These calculated values have been blurred a little, so none is exact

Q: What does approximate HSE06 give for substitutional Al on the Hf site next to S on the O sublattice in monoclinic HfO2 (remark: a level of Al_Hf–S_O may be missing)?
A: The ε(+3/-1) − E_V is 2.32 eV.

Q: What does approximate HSE06 give for the nearest-neighbour pair of the Pt-on-Si substitution and interstitial O in silicon?
A: The E_C − ε(0/-1) is -0.06 eV.

Task: estimate the approximate HSE06 result for a nearest-neighbor pair of a Sc atom occupying a Ga site and a Ca atom occupying a Ga site in wurtzite GaN.
Answer: binding energy of the +1 complex -0.2 eV

Q: What does approximate HSE06 give for Ga occupying one Zr site paired with Ge substituting for Zr at nearest-neighbour distance in monoclinic ZrO2 (P21/c)?
A: The 0/-1 level, VBM-referenced is 1.35 eV.

Task: estimate the approximate HSE06 result for the V_O defect with one C atom in place of a host O atom as its nearest neighbour in α-Al2O3.
Answer: 0/-1 thermodynamic level below the CBM 2.82 eV

Task: estimate the approximate r2SCAN result for Hf migration by the interstitial mechanism in SiC (P63mc) (4H, charge 0) (remark: The lowest form's or the saddle's largest moves, in the smaller cell and then in HSE06, add up to over 0.8 Å, so HSE06's value is less sure).
Answer: rate-limiting migration barrier (within the (0 0 1) plane) 1.58 eV

Q: What does approximate HSE06 give for a nearest-neighbor pair of fluorine in place of one oxygen atom and aluminum replacing a silicon atom in zircon, ZrSiO4?
A: The binding energy in the neutral charge state is 6.04 eV.

Task: estimate the approximate HSE06 result for C substituting for Si and the N_O substitutional defect on neighbouring sites in α-quartz SiO2 (remark: C_Si–N_O(+2) has rearranged away from the named sites).
Answer: binding energy with the Fermi level at the valence band's top 2.04 eV